Al2SiO5 (No. 8) / ML-r2SCAN / energy separation to the next conduction band: 1.85 eV
Mg4Rh15Sn intermetallic (No. 125) / ML-r2SCAN / V/N: 14.4 Å³/atom